Surrogate-model predictions

Calculations on Fm-3m PtIn2(110) on F-43m BP(110) with ML-r2SCAN+rVV10 (remark: this method failed a lab check: work of separation) yield a work of interfacial separation of 1.82 J/m^2. Calculations on a Pm-3m YZn (100)/Pm-3m LaPb3 (111) stack with ML-r2SCAN+rVV10 yield a work of interfacial separation of 1.96 J/m^2. Calculations on ThO2 (110) covered by Cu (001) with ML-r2SCAN+rVV10 (remark: this method failed a lab check: a work of adhesion's change between two substrates) yield a work of separation (WoS) of 1.03 J/m^2. Calculations on a Fd-3m LuIr2 (110)/Pm-3m TmIn3 (110) stack with ML-r2SCAN+rVV10 yield a work of interfacial separation of 3.43 J/m^2. Calculations on I41/amd Sn(100) on Pmc21 ScAlN2(100) [wurtzite (11-20)] with ML-r2SCAN+rVV10 (remark: this method failed a lab check: work of separation) yield a work of interfacial separation of 1.23 J/m^2. With ML-r2SCAN+rVV10, we obtain for R-3m CuAlO2(01-12) on Pm-3m BaSnO3(100) a work of interfacial separation of 2.01 J/m^2. Calculations on P213 ZrOS(110) on F-43m CdS(110) with ML-r2SCAN+rVV10 yield a work of interfacial separation of 1.24 J/m^2. With ML-r2SCAN+rVV10, we obtain for R32 Ni3Se2(10-11) on P63/mmc NiSb(10-11) a work of interfacial separation of 1.6 J/m^2.